Compound, Space group, Method, Remark, Predicted E_g [eV]
Y6TiSnSe7, I4mm, ML-HSE, -, 0.00
sodium calcium antimonide (Na4CaSb2), "R-3m, No. 166", ML-HSE, -, 1.32
ordered WSe1.5S0.5, "P1, No. 1", ML-HSE, -, 1.39
Na4GdSbS6, "P1, No. 1", ML-HSE, -, 2.32
Y5Nb3H5NO8, "P-3m1, No. 164", ML-HSE, -, 1.07
Ag2AlIO6, R3, ML-HSE, -, 1.98
thorium hafnium oxide (ThHfO4), "I41/a, No. 88", ML-G0W0 with spin-orbit coupling, -, 6.92
N22H28K2O14, "P-1, No. 2", ML-HSE, -, 3.59
RbNaPuCrI2Cl7, "P1, No. 1", ML-HSE, -, 1.90
yttrium magnesium telluride (Y2MgTe4), "C2/m, No. 12", ML-HSE, -, 1.47
Mn3AlInPtS11, C2, ML-evGW0, -, 1.09
rubidium silver yttrium chloride (RbAg2YCl6), "Cm, No. 8", ML-HSE, -, 4.18
Sn12U3IrO31F, Fmm2, ML-HSE, -, 1.57
titanium tantalum vanadium oxide (TiTaVO7), "P213, No. 198", ML-HSE, -, 3.91
cesium cerium hydride (Cs4CeH10), "I4/m, No. 87", ML-HSE, -, 1.46
PbNi2F6, Immm, ML-GW (G0W0@r²SCAN), -, 5.81
NaCl-type dysprosium monosulfide, -, ML-HSE, 4f levels left out, 0.00
Te3SO8, "P-1, No. 2", ML-HSE, -, 4.25
Pr4Sn11TaS16, Cm, ML-HSE, 4f levels left out, 0.63
francium silver fluoride (Fr4AgF10), "R-3m, No. 166", ML-HSE, -, 1.70
RbSc2Te4PS4, "P-3m1, No. 164", ML-HSE, -, 0.95
ordered Mg0.8Zn0.2S, "R-3, No. 148", ML-GW (G0W0@r²SCAN), -, 4.35
ordered Hg0.25Cd0.75Te, "P-43m, No. 215", ML-HSE, -, 1.10
ZnGaBS4, "I-4, No. 82", ML-HSE06+D3, -, 3.93